{"formula": "InAs/InAlSb (18.75% In) heterojunction grown on InP(001)", "xc": "ML-HSE06 + spin-orbit coupling", "remark": "this method failed a lab check", "valence band step from In₀.₁₈₇₅Al₀.₈₁₂₅Sb to InAs [eV]": -0.46}
{"formula": "monoclinic La₄Zn₂As₆Pt₇Rh", "sg": "C2/m", "xc": "ML-DFT (r2SCAN)", "predicted band gap [eV]": 0.00}
{"formula": "TbBi2O4I", "sg": "P4/mmm", "case": "(001) surface, from the bulk band edges", "xc": "ML-hybrid DFT (HSE06)", "remark": "4f levels left out", "E_vac − E_VBM [eV]": 7.10}
{"formula": "BP(110) covered by TaRh₃", "xc": "ML-r2SCAN with HSE06 band edges", "remark": "this method failed a lab check", "ΦBn [eV]": 1.33}
{"formula": "tetragonal AcBi₂O₄Br", "sg": "P4/mmm", "case": "at 300 K", "xc": "ML-DFT (r2SCAN)", "κ_lat without phonon-isotope scattering [W/m·K]": 5.1}
{"formula": "monoclinic TiTa₅C₆", "sg": "C2/m", "xc": "ML-DFT (r2SCAN)", "modulus of rigidity (G) [GPa]": 235}
{"formula": "In0.5625Al0.4375As0.3125Sb0.6875/Al0.8125Ga0.1875Sb on InAs(001)", "xc": "ML-HSE06 + spin-orbit coupling", "remark": "this method failed a lab check", "valence band step from Al₀.₈₁₂₅Ga₀.₁₈₇₅Sb to In₀.₅₆₂₅Al₀.₄₃₇₅As₀.₃₁₂₅Sb₀.₆₈₇₅ [eV]": 0.08}
{"formula": "cubic Sc₂CoSn", "sg": "Fm3̄m", "xc": "ML-DFT (r2SCAN)", "formation energy from the elements [eV/atom]": -0.42}
{"formula": "orthorhombic Rb₂PuCl₅", "sg": "Pnma", "xc": "ML-r2SCAN+rVV10", "electron band mass [m0]": 22.4}
{"formula": "Mo3Si on AlAs(110)", "xc": "ML-DFT (r2SCAN)", "interfacial energy [J m-2]": 1.74}
{"formula": "rhombohedral GeSbTe₂Cl", "sg": "R3̄m", "case": "(0001) facet", "xc": "ML-r2SCAN+rVV10", "E_vac − E_VBM [eV]": 5.59}
{"formula": "NiAl(110) on MgGa2O4(001) (spinel structure)", "xc": "ML-r2SCAN+rVV10 with HSE06 band edges", "ΦBn [eV]": 1.26}